ML-r²SCAN gives orthorhombic ScY3O4Br4(0 3 1) (space group Amm2, no. 38) (from the bulk band edges) an E_vac − E_VBM of 7.1 eV.